ML estimates for known or invented materials (not first-principles results).

Calculations on a dilute Al impurity in iridium (Ir) (Fm-3m) with ML-r²SCAN yield a solution enthalpy referenced to the pure solute element of -1.7 eV. With ML-r²SCAN, we obtain for a dilute Ge impurity in rhodium (Rh) (Fm-3m) a solution enthalpy referenced to the pure solute element of -0.8 eV. With ML-r²SCAN, we obtain for a dilute As impurity in face-centered cubic platinum a solution enthalpy referenced to the pure solute element of 0.2 eV. With ML-r²SCAN, we obtain for a dilute S impurity in body-centered cubic molybdenum a solution enthalpy referenced to the pure solute element of 1.2 eV. Calculations on a dilute Ti solute in Hf (P63/mmc) with ML-r²SCAN yield a solution enthalpy referenced to the pure solute element of 0.2 eV. Calculations on a dilute Ga solute in Sb (Im-3m) with ML-r²SCAN yield a solution enthalpy referenced to the pure solute element of 0.1 eV. With ML-r²SCAN, we obtain for a dilute Cu impurity in titanium (Ti) (P63/mmc) a solution enthalpy referenced to the pure solute element of 0.4 eV.